# Surrogate-model predictions for known or invented materials (not simulated directly)

non-crystalline Ca<sub>0.46</sub>Si<sub>0.43</sub>Ta<sub>0.11</sub>O<sub>1.595</sub>
functional: ML-r2SCAN+rVV10
remark: a learned potential made the glass
modulus of elasticity: 73 GPa

amorphous Si14Ag81Se5
functional: ML-r2SCAN+rVV10
remark: a learned potential made the glass
modulus of elasticity: 56 GPa